crystal	symmetry	theory	Drude plasma energy ħΩ_p [eV]
La2Ni10Sn7Bi5	C2/m	ML-r2SCAN meta-GGA	3.0